Surrogate-model predictions

At the ML-r²SCAN+rVV10 level, Zr2InN (0001) [P6_3/mmc] on InSbS3 (001) [Pnma] (remark: this method failed a lab check: work of separation) shows an interfacial work of separation of 3.8 J m⁻².